A fitted model's guesses for materials that may not exist (not calculations)

amorphous Si35Sn31In27Ga7 oxide by ML-DFT (r2SCAN) (remark: a learned potential made the glass) -> low-frequency dielectric constant 10.4
amorphous Sn<sub>9</sub>Sb<sub>15</sub>Se<sub>76</sub> by ML-DFT (r2SCAN) (remark: a learned potential made the glass) -> low-frequency dielectric constant 16.5